Surrogate-model predictions

We ran estimated HSE06 on the nearest-neighbour pair of substitutional Ga on the Y site and Cl substituting for O in cubic Y2O3 (Ia-3) (remark: shallow levels aren't counted) and found that its transition level above valence band (-2/-3) is 5.57 eV.
When a nearest-neighbor pair of a Be atom at an interstitial site and Ca on the Hf site in Hf0.5Zr0.5O2 in hafnia's polar orthorhombic form, with Hf and Zr in alternate (001) planes is calculated with ML-predicted HSE06, the binding energy for all-neutral constituents is 7.63 eV.